These calculated values have been blurred a little, so none is exact

Crystal; Space group; Case; Functional; Remark; Result
monoclinic HfO2; #14; (Al_Hf–In_Hf) defect complex; approximate HSE06; the host may rearrange around Al_Hf–In_Hf(0); transition level below conduction band (0/-2) 4.22 eV
wurtzite AlN; -; (Vac_Al–H_i) defect complex; approximate HSE06; -; transition level below conduction band (-1/-2) 3.55 eV
ordered Hf0.5Zr0.5O2; #7; (Al_Zr–Si_Hf) defect complex, long-range-ordered alloy; approximate HSE06; "the host may rearrange around Al_Zr–Si_Hf(+1); the host may rearrange around Al_Zr–Si_Hf(+2)"; transition level below conduction band (+2/+1) 4.78 eV
cubic Sc2O3; Ia-3; Si on Sc's site next to Zr on Sc's site; approximate HSE06; -; transition level below conduction band (+2/+1) 0.65 eV
diamond cubic Si; Fd-3m; Zn on Si's site next to interstitial Cr; approximate HSE06; -; transition level below conduction band (+1/0) 1.01 eV
quartz-type GeO2; -; (N_O–Y_Ge) defect complex; approximate HSE06; "N_O–Y_Ge(+3) can rearrange into a lower defect; N_O–Y_Ge(+3) may not be converged; N_O–Y_Ge can rearrange into a lower defect; the host may rearrange around N_O–Y_Ge(+2); a lower state of N_O–Y_Ge(+3) may be missing"; transition level below conduction band (+3/+2) 5.14 eV
alpha-quartz SiO2; P3221; C on O's site next to Hf on Si's site; approximate HSE06; "C_O–Hf_Si(+1) may not be converged; the host may rearrange around C_O–Hf_Si(+1)"; transition level below conduction band (+1/0) 4.79 eV
MgO; #225; (Vac_Mg–Vac_Mg) defect complex; approximate HSE06; v_Mg–v_Mg(-4) may not be converged; transition level below conduction band (-3/-4) 3.86 eV
monoclinic ZrO2; -; (Ga_Zr–Ti_Zr) defect complex; approximate HSE06; the host may rearrange around Ga_Zr–Ti_Zr(+1); transition level below conduction band (+1/0) 4.91 eV
C; #227; (P_C–P_C) defect complex; approximate HSE06; "P_C–P_C(-1) has rearranged away from the named sites; the host may rearrange around P_C–P_C(-1); P_C–P_C(-2) has rearranged away from the named sites; the host may rearrange around P_C–P_C(-2)"; transition level below conduction band (-1/-2) 0.67 eV
hexagonal La2O3; -; (N_O–H_i) defect complex; approximate HSE06; "the host may rearrange around N_O–H_i(+6); N_O–H_i(+6) may not be converged; N_O–H_i(+5) may not be converged"; transition level below conduction band (+6/+5) 4.78 eV
GaSb-I; -; (Si_Sb–Vac_Ga) defect complex; approximate HSE06; Si_Sb–v_Ga can rearrange into a lower defect; transition level below conduction band (-2/-3) -0.26 eV